Surrogate-model predictions

beta-Si3N4, 1NN complex of one Y atom in place of a host Si atom with one C atom in place of a host Si atom by ML-HSE06 -> binding energy when E_F lies at the valence band's top 1.45 eV
wurtzite BeO (space group P63mc), Zn on Be's site next to interstitial H by ML-predicted HSE06 -> fixed-charge binding energy (q = -3) -0.45 eV
tetragonal SrTiO3, substitutional Cu on the Sr sublattice paired with substitutional Li on the Ti sublattice by ML-HSE06 -> binding energy (positive if they attract) (Fermi level at the conduction band's bottom) 0.02 eV
monoclinic ZrO2, As on O's site next to Sr on Zr's site by ML-predicted HSE06 -> E_B (neutral) 3.63 eV